Machine-learning estimates, not calculations

Within estimated hybrid DFT (HSE06), Nb(Zr)–S(O) in monoclinic ZrO2 in P2_1/c is found to have a binding energy (positive if they attract) (Fermi level at the conduction band's bottom) of 0.45 eV.